Surrogate-model predictions

Task: estimate the surrogate r2SCAN+rVV10 result for a cubic Bi$_2$Ir$_2$O$_7$(100)/cubic NbN(100) stack.
Answer: work of separation 2.59 J/m²

Task: estimate the surrogate r2SCAN+rVV10 result for a hexagonal SrAg$_5$(10$\bar{1}$0)/tetragonal MoSi$_2$(001) stack.
Answer: work of separation 2.06 J/m²

Task: estimate the surrogate r2SCAN+rVV10 result for a cubic YNiSb(100)/tetragonal MgH$_2$(100) stack.
Answer: work of separation 1.22 J/m²

Q: What does surrogate r2SCAN+rVV10 give for Au(111) on a Ta$_2$B(101) substrate (remark: this method has passed no lab check, and failed one on pairs that react)?
A: The work of separation is 3.52 J/m².

Task: estimate the surrogate r2SCAN+rVV10 result for C2/m CoGe(100) on P63/mmc Hf(0001).
Answer: work of separation 4.29 J/m²

Task: estimate the surrogate r2SCAN+rVV10 result for a tetragonal MoSi$_2$(001)/orthorhombic BeAl$_2$O$_4$(010) stack (remark: this method failed a lab check: work of separation).
Answer: work of separation 1.63 J/m²

Task: estimate the surrogate r2SCAN+rVV10 result for P63/mmc Ti3Al(0001) on Pm-3m PaIr3(110).
Answer: work of separation 5.4 J/m²

Task: estimate the surrogate r2SCAN+rVV10 result for P63mc CdSe(10-10) on Fm-3m SrS(100).
Answer: work of separation 0.46 J/m²